| Formula | Space group | System | Method | Remark | Transition level above valence band (0/-1) [eV] |
|---|---|---|---|---|---|
| Cu₃NbTe₄ | P-43m | nickel on the tellurium site (NiTe) | ML-r2SCAN+rVV10 with HSE06 band edges | further charges may be stable | 0.80 |
| CaAuGaO4 | Pnna | Sr on Au's site | ML-DD-RSH-CAM | further charges may be stable | 1.96 |
| AgCd₂AlS₄ | I-42m | nitrogen on the sulfur site (NS) | ML-r2SCAN with HSE06 band edges | further charges may be stable | 0.83 |
| Y₄Si₂O₇S₃ | I4₁/amd | nitrogen on the sulfur site (NS) | ML-HSE06 hybrid DFT | further charges may be stable | 0.86 |
| BeSnAsP | I212121 | C on As's site | ML-r2SCAN with HSE06 band edges | further charges may be stable | 0.02 |
| BeCdSi₂P₄ | I-4 | lithium on the cadmium site (LiCd) | ML-r2SCAN with HSE06 band edges | further charges may be stable | 0.07 |
| BeNb₂O₄ | Pbcm | nitrogen on the oxygen site (NO) | ML-r2SCAN with HSE06 band edges | further charges may be stable | 0.12 |
| Sc3AlO6 | Cmc21 | O vacancy | ML-DD-RSH-CAM | further charges may be stable | 6.32 |
| Si2Se3S | Cm | N on Se's site | ML-r2SCAN+rVV10 with HSE06 band edges | further charges may be stable | 1.14 |
| MgTe₂O₅ | Pbcn | neodymium on the tellurium site (NdTe) | ML-r2SCAN with HSE06 band edges | further charges may be stable; 4f levels left out | 0.64 |
| Li3LaBi2 | P-3m1 | Pb on Bi's site | ML-r2SCAN with HSE06 band edges | further charges may be stable | 0.00 |
| Mg₃ZnSe₄ | P-43m | antisite zinc on the selenium sublattice (ZnSe) | ML-DD-RSH-CAM | further charges may be stable | 3.79 |